# Neural-network predictions for possibly hypothetical materials (not simulated directly)

According to ML-DFT-r2SCAN, Ba5NiCu4 (space group Cmcm) has a ρ0 × λ of 28.4 ×10⁻¹⁶ Ω m².
At the ML-DFT-r2SCAN level, CaCuZnSi2 (space group I-4m2) shows an interband contribution to ε2 at 3 eV of 17.3.